Estimates for ideal, clean interfaces

| crystal | method | remark | work of separation [J m⁻²] |
|---|---|---|---|
| R-3m Sr2NI(0001) on R-3c Al2O3(0001) | ML-estimated r2SCAN+rVV10 | - | 0.3 |
| Pm-3m BaMoO3(100) on R-3m NaScO2(10-14) | ML-estimated r2SCAN+rVV10 | this method failed a lab check: work of separation | 1.2 |
| YIr₂(110) covered by LaZn(110) | ML-estimated r2SCAN+rVV10 | - | 3.7 |
| FeNi(001) covered by Ti₈C₅(011̄2) | ML-estimated r2SCAN+rVV10 | - | 3.6 |
| Re(101̄1) covered by CuAl(112̄) | ML-estimated r2SCAN+rVV10 | - | 4.5 |
| V₂O₅(001) covered by LuVO₄(100) | ML-estimated r2SCAN+rVV10 | - | 0.6 |
| cubic ZnS(110) covered by HfRu(110) | ML-estimated r2SCAN+rVV10 | this method failed a lab check: work of separation | 2.3 |
| CuAu₃(110) covered by ScRh₃(100) | ML-estimated r2SCAN+rVV10 | - | 3.2 |